| formula | space group | theory | modulus of elasticity in shear [GPa] |
|---|---|---|---|
| C₃GeInMo₄ | #164 | ML-DFT-r2SCAN | 88 |
| Ge₁₆Ir₈MgSi₈Sr₇ | #5 | ML-DFT-r2SCAN | 45.5 |